Learned estimates of DFT results for known or invented materials (not simulated directly)

1. Se4HfNi5 in No. 123: ML-r²SCAN width of hyperbolic range 0.000 eV
2. InGaTaS4 in No. 166: ML-r²SCAN width of hyperbolic range 0.442 eV
3. Al2Mo3Ir2Ru4Rh7 in No. 115: ML-r²SCAN width of hyperbolic range 0.000 eV
4. Y3Zn4Si2 in No. 12: ML-r²SCAN width of hyperbolic range 0.000 eV